ML estimates (not first-principles results).

Calculations on Ba5Te4S (Immm) with ML-r²SCAN+rVV10 and r²SCAN yield a highest polar longitudinal frequency of 191 cm-1.
Calculations on Bi3SbSe6 (R-3m) with ML-r²SCAN and r²SCAN+rVV10 yield a highest polar longitudinal frequency of 188 cm-1.
Calculations on Sr3C2P4 (C2/c) with ML-r²SCAN and r²SCAN+rVV10 yield a highest polar longitudinal frequency of 1337 cm-1.
With ML-r²SCAN and HSE06, we obtain for NaNpS2(CS3) (Pmn2_1) a highest polar longitudinal frequency of 1206 cm-1.
With ML-r2SCAN, we obtain for AgSrVO4 (Pnma) a highest polar longitudinal frequency of 923 cm-1.
With ML-r²SCAN and r²SCAN+rVV10, we obtain for ZnGeTe2 (P3m1) a highest polar longitudinal frequency of 206 cm-1.
Calculations on HgNP (R3m) with ML-r²SCAN+rVV10 and r²SCAN yield a highest polar longitudinal frequency of 1259 cm-1.
With ML-r²SCAN and r²SCAN+rVV10, we obtain for KBaPSe4 (Pnma) a highest polar longitudinal frequency of 444 cm-1.